Approximate values from a learned model for materials that may not exist

Al3I(0001) (R-3m) was studied in ML-BEEF-vdW, on RPBE's structures, where its adsorption energy ΔE_H calculated with the BEEF-vdW functional equals 0.20 eV.

Within an ML model of a dielectric-dependent hybrid + SOC, the BiGaO3–Y0.5Bi0.5Al0.25Sc0.75O3 heterointerface (substrate: LaInO3(001)) (remark: this method failed a lab check) is found to have a conduction band discontinuity ΔEc (positive if higher in the second layer) of 1.07 eV.

Within ML-r²SCAN+rVV10, amorphous N at 3.534 g/cm³ (remark: a learned potential made the glass) is found to have a ΔE_form of 0.04 eV/atom.

Within ML-HSE, an O interstitial (O_{i}) in Mg2Sc2O5 (P-3) (remark: further charges may be stable) is found to have a transition level ε(+/0) measured from the VBM of 0.67 eV.

the InxGa1−xAs (x = 0.25)–CdS1−xTex (x = 0.25) heterointerface (substrate: InP(001)) was studied in ML-HSE06 + SOC (remark: this method failed a lab check), where its conduction band discontinuity ΔEc (positive if higher in the second layer) equals 0.04 eV.

Within ML-r²SCAN, the (001) surface of Sr2GeSe4 (Pnma) is found to have a surface formation energy of 0.43 J m⁻².

potassium bismuth disulfide (Fd-3m) (temperature: 300) was studied in ML-r²SCAN+rVV10, where its average LTC at 300 K excluding isotope scattering, from r2SCAN Boltzmann transport calculations equals 1.42 W m-1 K-1.

Within ML-r²SCAN, Mg6ZnGa5 (Cmmm) is found to have a shear modulus of elasticity of 24.9 GPa.

Y2MgF8(101) (C2/m) was studied in ML-r²SCAN, where its surface formation energy equals 0.60 J m⁻².

Within ML-r²SCAN with HSE06 band edges, Si(110) covered by ScAl3 (remark: this method failed a lab check) is found to have a Schottky barrier to the conduction band of 0.39 eV.

Within ML-r²SCAN, Y2TiN2 (P63/mmc) is found to have a predicted VBM–CBM gap of 0.00 eV.

Within ML-r²SCAN with HSE06 band edges, HfSn on ZnO(10-10) (remark: this method failed a lab check) is found to have a Schottky barrier to the conduction band of -0.35 eV.

Within ML-RPBE, HfZrSn2O8(11-20) (R3m) is found to have a H adsorption energy (RPBE) of -0.66 eV.

Within ML-r²SCAN with HSE06 band edges, Mo5Si3 on GaAs(110) (remark: this method failed a lab check) is found to have a Schottky barrier to the conduction band of 0.55 eV.

Within ML-r²SCAN+D3, amorphous Se46As44Sb10 (remark: a learned potential made the glass) is found to have an energy of formation per atom of -0.01 eV/atom.

Within ML-HSE06 + SOC, the MgS1−xSex (x = 0.0625)–In0.25Al0.75As0.4375P0.5625 heterointerface (substrate: GaAs(001)) (remark: this method failed a lab check) is found to have a valence band discontinuity ΔEv (positive if higher in the first layer) of -1.95 eV.